GdVSiN4 (space group Pna21, orthorhombic) by ML-DFT-r2SCAN → energy change from FM to the most stable non-FM ordering -1 meV per magnetic atom
Gd3InO5 (space group I4cm, tetragonal) by ML-DFT-r2SCAN → maximum on-site magnetic moment 6.9 μB
InAs0.6875P0.3125/AlSb heterojunction grown on Al0.5625Ga0.4375Sb(001) by ML-HSE06+SOC → estimated band gap Eg of AlSb 1.51 eV
yttrium monosilicate (space group Pnma, orthorhombic) by ML-DFT-r2SCAN → specific heat at constant volume at 298 K 0.505 J/g·K
Mg2GaNbO6 (space group R3, rhombohedral) by ML-DFT-r2SCAN → refraction index 2.05
SiAs2O7 (010) surface (space group P-1, triclinic), from the bulk band edges by ML-DFT-HSE06 → conduction band minimum below the vacuum level 5.47 eV
Sc2RuPt3Si4 (space group P-4m2, tetragonal) by ML-DFT-r2SCAN → imaginary part of the interband dielectric function at 0.5 eV 33.0
BaAcNiO4 (space group Cmcm, orthorhombic) by ML-r2SCAN+U → K/G 2.00
CaY2Mg4Sb4 (space group Pnma) by ML-DFT-r2SCAN → elastic constant C66 36.4 GPa
Tb3Au3Sb4 (space group I-43d, cubic) by ML-r2SCAN shifted to the HSE06 gap → refractive index at 589 nm 5.25
Sr2MgAg3Ge4 (space group Pmmm) by ML-DFT-r2SCAN → intensity reflection coefficient at 633 nm 52.3 %
La3PtO (space group Pm-3m, cubic) by ML-DFT-r2SCAN → imaginary part of the interband dielectric function at 1.25 eV 20.1
SrScNi2 (space group Amm2, orthorhombic) by ML-DFT-r2SCAN → imaginary part of the interband dielectric function at 1.5 eV 20.1
Sr3CoNbO7 (space group Cm, monoclinic) by ML-r2SCAN+U → Curie–Weiss θ -207 K
Y2Si3Se9 (space group P63/mcm, hexagonal) by ML-r2SCAN+rVV10 → cohesive energy 4.41 eV atom⁻¹
Y2IrO5 (space group P212121) by ML-DFT-PBEsol → mass density 7.45 g/cm^3
Y8Mg4Sn3BiC4 (space group R-3m, rhombohedral) by ML-DFT-r2SCAN → intensity reflection coefficient at 450 nm 43.6 %
Hf6TaFe2Pd4Ru2 (space group P-42m) by ML-DFT-r2SCAN → imaginary part of the interband dielectric function at 0.5 eV 67
La3ScCo (space group Pm-3m) by ML-DFT-r2SCAN → absorption cross section per unit volume of a small sphere in water from 700 to 1350 nm 5.09 μm²/μm³
CsRb2BP2 (space group C2/c) by ML-DFT-HSE06 → estimated minimum direct band gap 2.57 eV
SnInNaS4 (space group I-4, tetragonal) by ML-DFT-HSE06 → electronic part of the polarisability (αel) 24.1 Å³ per formula unit
Pd3Ir (space group Pm-3m, cubic) by ML-DFT-r2SCAN → spin polarization at the Fermi level -14 %
Cu8TiSi3S12 (space group I-42d, tetragonal) by ML-r2SCAN+SOC → r2SCAN+SOC band gap 1.04 eV
K2Sn2O5 (space group P-3m1, trigonal) by ML-r2SCAN+SOC → spin-splitting parameter α of the valence band 0.0000 eV Å